Machine-learning estimates, not calculations

crystal; method; remark; work of separation [J/m²]
tetragonal Hf2Si (211) on a cubic HfC (100) substrate; ML-r2SCAN+rVV10; -; 2.6
tetragonal Ti4O5 (101) on a chalcopyrite CuBS2 (101) substrate; ML-r2SCAN+rVV10; this method failed a lab check: work of separation; 2.4
tetragonal TiAlN2 (110) [rock salt (100)] on a cubic InP (100) substrate; ML-r2SCAN+rVV10; this method failed a lab check: work of separation; 1.21
cubic SrF2 (110) on a tetragonal InGaAs2 (100) [zincblende (110)] substrate; ML-r2SCAN+rVV10; -; 0.69